Properties predicted by machine learning.

When the (101) FeRu7 surface in I4/mmm, #139 is calculated with ML-DFT (r2SCAN), the work function is 4.53 eV.

When Ti2NbPt in P4/mmm, #123 is calculated with ML-DFT (r2SCAN), the bulk modulus is 176 GPa.

We ran ML-r²SCAN+rVV10 on a-Hf0.41Al0.28La0.2Sr0.11O1.65 (remark: a learned potential made the glass) and found that its density is 6.65 g/cm³.

When NdZnSb in P63/mmc is calculated with ML-DFT (r2SCAN), the bulk modulus is 69 GPa.